* tetragonal MnNi$_{2}$CuN in P4/mmm: ML-r2SCAN resistivity ρ at 300 K 37.7 uOhm cm
* orthorhombic NaSi$_{2}$N$_{3}$ in Cmc2$_{1}$, Ca on the Na site: ML-r2SCAN with HSE06 band edges (remark: further charges may be stable) (0/-) defect level above the top of the valence band 5.10 eV
* CaGeN2 in Pbca: ML-r2SCAN electronic contribution to the dielectric constant from r2SCAN 5.23
* triclinic HfCu$_{4}$SnO$_{10}$ in P1, Cl on the O site: ML-r2SCAN with HSE06 band edges (remark: further charges may be stable) (0/-) defect level above the top of the valence band 1.60 eV
* SbTaO5 in P21/c: ML-r2SCAN+rVV10 enthalpy of formation -2.33 eV per atom
* a-La$_{0.8}$Ga$_{0.2}$O$_{1.5}$/Ge: ML-r2SCAN with hybrid band edges (remark: a learned potential made the glass; this method failed a lab check) barrier height for electrons going from the semiconductor to the insulator 2.65 eV
* hexagonal Zr in P6/mmm, silicon dissolved at low concentration: ML-r2SCAN enthalpy of solution from the pure element -0.95 eV
* monoclinic BiIn$_{2}$AsS$_{6}$ in Cm, Li interstitial defect, optimal growth conditions for forming the defect: ML-r2SCAN with HSE06 band edges (remark: further charges may be stable) formation energy (E$_{F}$ = E$_{g}$/2) 0.22 eV
* tetragonal Fe$_{4}$Co$_{7}$Ni$_{2}$Ag$_{4}$Os in P4/nmm: ML-r2SCAN K$_{0}$ 167 GPa
* tetragonal Fe$_{9}$Al$_{3}$S$_{16}$ in P$\bar{4}$m2: ML-r2SCAN estimated band gap E$_{g}$ 0.00 eV
* tetragonal Y$_{2}$ZrRh$_{3}$(110) surface in I4$_{1}$/acd: ML-r2SCAN workfunction 3.51 eV
* rhombohedral ordered GaAs$_{0.5}$P$_{0.5}$ in R3m, C on the P site: ML-HSE06 (remark: further charges may be stable) (0/-) defect level above the top of the valence band 0.03 eV
* orthorhombic MgNiAl$_{5}$ in Amm2: ML-r2SCAN plasma frequency 5.96 eV
* monoclinic CaTiTeO$_{6}$(001) surface in P2$_{1}$/c: ML-r2SCAN γ$_{surf}$ 1.03 J m-2
* hexagonal Cs$_{6}$CoS$_{4}$ in P6$_{3}$mc: ML-r2SCAN effective hole mass 18.7 m₀
* a-HfO$_{2}$–crystalline Mo$_{3}$Mg interface, with 2 interfacial O atoms per nm²: ML-r2SCAN (remark: a learned potential made the glass) unrelaxed work of separation 2.84 J m-2